This document contains no calculations or measurements, only machine-learned estimates of what each named method would give. Some random noise has been added.

Turning to Nb (110) on Si-terminated X1 oxyorthosilicate-type La₂SiO₅ (010) with nitrogen at an areal density of 12.9 nm^-2 between them (remark: this method failed a lab check: a work of adhesion's change between two substrates), the ML-r²SCAN+rVV10 relaxed film-substrate work of separation amounts to 1.7 J/m^2.
We consider the V (110)/rock salt-type HfC (110) junction incorporating sulfur at a dose of 7.7e14 cm^-2 (remark: not checked against measurements), for which the ML-DFT (r2SCAN) relaxed separation energy per unit area is 2.04 J/m^2.
Applied to MnP-type PtSi (111) coated with Bi (0001), with sulfur at 3/4 monolayer coverage at the boundary (remark: this method has passed no lab check, and failed one on pairs that react), ML-r²SCAN+rVV10 gives the work of adhesion (energy per area to part the interface into relaxed surfaces, leaving the impurity where the energy is lower) as 0.6 J/m^2.
What does ML-DFT (r2SCAN) give for the relaxed adhesion energy (work per area to split the interface, minimized over which surface keeps the impurity) of In (101) bonded to FeB-type TiSi (210) with 7.6e14 sulfur atoms per square centimetre in between (remark: not checked against measurements)? about 0.21 J/m^2.
The relaxed separation work for the In (101)/Ta-terminated ε-Fe2N-type Ta₂N (0001) stack with 0.69 ML of manganese between the layers (remark: this method has passed no lab check, and failed one on pairs that react), according to ML-r²SCAN+rVV10, is 3.39 J/m^2.
At the ML-DFT (r2SCAN) level, the relaxed separation energy per unit area for rock salt-type VC (001) coated with In (101), with hydrogen impurities at 7.0e14 cm⁻² at the boundary (remark: not checked against measurements) is 0.23 J/m^2.
Turning to Au (111)/SiC (110) (zinc blende type) with hydrogen at a dose of 1.2e15 cm^-2 between film and substrate (remark: not checked against measurements), the ML-DFT (r2SCAN) relaxed adhesion energy (work per area to split the interface, minimized over which surface keeps the impurity) amounts to 0.0 J/m^2.
For the relaxed work of adhesion for CuAu (101) bonded to tugarinovite-type WO₂ (100) with hydrogen at a coverage of 1/3 ML in between (remark: not checked against measurements), the ML-DFT (r2SCAN) value is 0.8 J/m^2.
